Machine-learning estimates, not calculations

Crystal; Space group; Case; Functional; Remark; Result
4H-SiC; P6_3mc; defect pair of a vanadium substitutional on Si and a vanadium substitutional on Si; ML-HSE06; shallow levels aren't counted; (0/−) CTL above the VBM 2.03 eV
ZB GaAs; -; defect pair of a Ga vacancy and a Sc substitutional on Ga; estimated HSE06; -; binding energy of the complex for n-type limit, E_F = E_c (positive = bound) 0.14 eV
CuAu-I ordered InGaAs2; -; defect pair of a W substitutional on Ga and a Be substitutional on Ga, chemically ordered alloy; ML-estimated HSE06; -; binding energy of the complex for neutral defects (positive = bound) 0.89 eV
ceria (CeO2); Fm-3m; defect pair of a Ce vacancy and an Y substitutional on Ce; surrogate HSE06; shallow levels aren't counted; (3−/5−) CTL above the VBM 1.82 eV